# Neural-network predictions for known or invented materials (not calculations)

ML-DFT-r2SCAN run on ErReC4 (space group Pbam) finished: lowest bare plasma energy over all polarisations = 1.96 eV